ML estimates for real and hypothetical materials:

Calculations on a-Nb<sub>25</sub>Te<sub>21</sub>Se<sub>54</sub> (at.%) with ML-r2SCAN with HSE06's shift (remark: a learned potential made the glass; this method failed a lab check) yield an estimated E<sub>Tauc</sub> of 1.28 eV. Calculations on amorphous Ga21Ge9Te54Se16 with ML-r2SCAN with HSE06's shift (remark: a learned potential made the glass; this method failed a lab check) yield an estimated E<sub>Tauc</sub> of 0.75 eV. Calculations on amorphous Ni60Si25Mg15 oxide with ML-r2SCAN with HSE06's shift (remark: a learned potential made the glass; this method failed a lab check) yield an estimated E<sub>Tauc</sub> of 4.47 eV. With ML-r2SCAN with HSE06's shift, we obtain for a-(SiO<sub>2</sub>)<sub>0.684</sub>(K<sub>2</sub>O)<sub>0.151</sub>(B<sub>2</sub>O<sub>3</sub>)<sub>0.138</sub>(Na<sub>2</sub>O)<sub>0.026</sub> (remark: a learned potential made the glass; this method failed a lab check) an estimated E<sub>Tauc</sub> of 6.51 eV. Calculations on a-Ge<sub>4</sub>Sb<sub>24</sub>Te<sub>72</sub> (at.%) with ML-r2SCAN with HSE06's shift (remark: a learned potential made the glass; this method failed a lab check) yield an estimated E<sub>Tauc</sub> of 0.54 eV. Calculations on a-(TiO<sub>2</sub>)<sub>0.611</sub>(HfO<sub>2</sub>)<sub>0.337</sub>(Lu<sub>2</sub>O<sub>3</sub>)<sub>0.053</sub> with ML-r2SCAN with HSE06's shift (remark: a learned potential made the glass; this method failed a lab check) yield an estimated E<sub>Tauc</sub> of 4.18 eV. With ML-r2SCAN with HSE06's shift, we obtain for a-(ZrO<sub>2</sub>)<sub>0.61</sub>(SiO<sub>2</sub>)<sub>0.28</sub>(WO<sub>3</sub>)<sub>0.11</sub> (remark: a learned potential made the glass; this method failed a lab check) an estimated E<sub>Tauc</sub> of 4.57 eV. Calculations on a-Al<sub>0.74</sub>Ca<sub>0.26</sub>O<sub>0.685</sub>N<sub>0.457</sub> with ML-r2SCAN with HSE06's shift (remark: a learned potential made the glass; this method failed a lab check) yield an estimated E<sub>Tauc</sub> of 4.18 eV.